Estimates for ideal, clean interfaces

ML-estimated r2SCAN+rVV10 predicts that K<sub>3</sub>OI (100) [Pm-3m] on a PbSe (111) [Fm-3m] substrate has a work per unit area to separate the interface into two free surfaces of 0.98 J m⁻².
ML-estimated r2SCAN+rVV10 predicts that CaTe (100) [Fm-3m] on a CuPN<sub>2</sub> (101) [I-42d] substrate has a work per unit area to separate the interface into two free surfaces of 1.67 J m⁻².
ML-estimated r2SCAN+rVV10 predicts that P4132 Ta3Al2C(110) on Fd-3m Gd2Sn2O7(110) (remark: this method failed a lab check: work of separation) has a work per unit area to separate the interface into two free surfaces of 2.06 J m⁻².
ML-estimated r2SCAN+rVV10 predicts that LaNi2(110) on Rb2PtCl6(100) (remark: this method failed a lab check: work of separation) has a work per unit area to separate the interface into two free surfaces of 1.46 J m⁻².
ML-estimated r2SCAN+rVV10 gives Nb<sub>2</sub>Se (001) [C2/m] on a NbSe<sub>3</sub> (001) [P2<sub>1</sub>/m] substrate a work per unit area to separate the interface into two free surfaces of 0.75 J m⁻².
ML-estimated r2SCAN+rVV10 predicts that C2/c Ta6S(001) on Fm-3m VH2(111) has a work per unit area to separate the interface into two free surfaces of 3.41 J m⁻².
ML-estimated r2SCAN+rVV10 predicts that Ni<sub>3</sub>P (101) [I-4] on a WC (10-11) [P-6m2] substrate has a work per unit area to separate the interface into two free surfaces of 4 J m⁻².
ML-estimated r2SCAN+rVV10 gives IrAs<sub>3</sub> (110) [Im-3] on a CuI (110) [F-43m] substrate a work per unit area to separate the interface into two free surfaces of 0.95 J m⁻².
ML-estimated r2SCAN+rVV10 predicts that the interface between Ce (111) and CaCO<sub>3</sub> (10−14) (remark: this method failed a lab check: a work of adhesion's change between two substrates) has a reversible work per unit area to separate the interface into two free surfaces of 0.93 J m⁻².
ML-estimated r2SCAN+rVV10 predicts that TmTl (111) [Pm-3m] on a Ti<sub>3</sub>Ge (110) [I-4] substrate has a work per unit area to separate the interface into two free surfaces of 2.41 J m⁻².
ML-estimated r2SCAN+rVV10 predicts that P63/mmc Ta2AlC(0001) on Imm2 Cu2GeTe3(101) has a work per unit area to separate the interface into two free surfaces of 3.06 J m⁻².
ML-estimated r2SCAN+rVV10 predicts that TiAl (110) [P4/mmm] on a FeP<sub>2</sub> (101) [Pnnm] substrate (remark: this method failed a lab check: work of separation) has a work per unit area to separate the interface into two free surfaces of 3.97 J m⁻².
ML-estimated r2SCAN+rVV10 gives Cu (111) [Fm-3m] on a Pr<sub>2</sub>O<sub>3</sub> (0001) [P-3m1] substrate (remark: this method failed a lab check: work of separation) a work per unit area to separate the interface into two free surfaces of 1.15 J m⁻².
ML-estimated r2SCAN+rVV10 gives the interface between Fe (110) and Ta-terminated Ta<sub>2</sub>N (0001) (remark: this method has passed no lab check, and failed one on pairs that react) a reversible work per unit area to separate the interface into two free surfaces of 5.5 J m⁻².
ML-estimated r2SCAN+rVV10 predicts that P63/mmc Ta4AlC3(0001) on P6/mmm ThIr5(10-10) has a work per unit area to separate the interface into two free surfaces of 5.49 J m⁻².
ML-estimated r2SCAN+rVV10 gives ZrS (001) [P4/nmm] on a CaCd<sub>2</sub>P<sub>2</sub> (0001) [P-3m1] substrate (remark: this method failed a lab check: work of separation) a work per unit area to separate the interface into two free surfaces of 0.62 J m⁻².
ML-estimated r2SCAN+rVV10 gives MgCu<sub>2</sub> (111) [Fd-3m] on a Ba<sub>2</sub>ZrO<sub>4</sub> (001) [I4/mmm] substrate (remark: this method failed a lab check: work of separation) a work per unit area to separate the interface into two free surfaces of 1.43 J m⁻².
ML-estimated r2SCAN+rVV10 predicts that C2/c ZrMo2O8(20-1) on Fd-3m Si(111) has a work per unit area to separate the interface into two free surfaces of 2.28 J m⁻².
ML-estimated r2SCAN+rVV10 gives I4/mcm Mo2B(001) on P4/mmm CuAu(001) a work per unit area to separate the interface into two free surfaces of 4.34 J m⁻².
ML-estimated r2SCAN+rVV10 gives Ti<sub>5</sub>Se<sub>4</sub> (110) [I4/m] on a TiS<sub>3</sub> (001) [P2<sub>1</sub>/m] substrate (remark: this method failed a lab check: work of separation) a work per unit area to separate the interface into two free surfaces of 1.05 J m⁻².
ML-estimated r2SCAN+rVV10 predicts that PbI<sub>2</sub> (0001) [P6<sub>3</sub>mc] [4H polytype] on a GaSe (0001) [P-6m2] substrate has a work per unit area to separate the interface into two free surfaces of 0.19 J m⁻².
ML-estimated r2SCAN+rVV10 predicts that the interface between CuZn (110) and Si-terminated V<sub>3</sub>Si (111) (remark: this method has passed no lab check, and failed one on pairs that react) has a reversible work per unit area to separate the interface into two free surfaces of 3.22 J m⁻².
ML-estimated r2SCAN+rVV10 predicts that Cr<sub>2</sub>AlC (0001) [P6<sub>3</sub>/mmc] on a NaCl (100) [Fm-3m] substrate (remark: this method failed a lab check: work of separation) has a work per unit area to separate the interface into two free surfaces of 0.35 J m⁻².
ML-estimated r2SCAN+rVV10 predicts that LaPd<sub>3</sub> (111) [Pm-3m] on a CaMg<sub>2</sub>As<sub>2</sub> (0001) [P-3m1] substrate (remark: this method failed a lab check: work of separation) has a work per unit area to separate the interface into two free surfaces of 1.36 J m⁻².